Machine-learning estimates, not calculations

crystal & method & work of separation [J/m²] \\
\hline
Imm2 Cu2SnTe3(010) on P63/mmc Hf(0001) & ML-estimated r2SCAN+rVV10 & 2.47 \\
P63/mmc Os(0001) on P63/mmc Re(10-10) & ML-estimated r2SCAN+rVV10 & 5.62 \\